formula; space group; case; theory; result
Ba₅Sn; C2/m; -; ML-r²SCAN; worst-axis ρ0λ 104 ×10⁻¹⁶ Ω m²
K₃Cu₃Ge₆TeS₁₁; P222₁; -; ML-r2SCAN+rVV10; predicted volumetric deformation potential of the energy gap -0.28 eV
Sr2IrSn2; C2/m; -; ML-r²SCAN; hyperbolic bandwidth 0.000 eV
RuAs₂(101) deposited on CaP(10-10); -; -; ML-r2SCAN+rVV10; minimum atom–atom distance between film and substrate 2.39 Å
Y3Sc2; P4/mbm; -; ML-r²SCAN; Q_LSP (−ε′/ε″) at 633 nm 0.22
K₂PtBr₄; I4/mmm; -; ML-r2SCAN+rVV10; predicted band gap including spin-orbit coupling 1.54 eV
Y3O3S; R-3; at 300 K; ML-r²SCAN; frequency ω at which the normalized cumulative κL reaches 50% 67.8 cm^-1
BiTaO₄; I4₁md; -; ML-r2SCAN + SOC; magnitude of the valence-band spin splitting 7.43 meV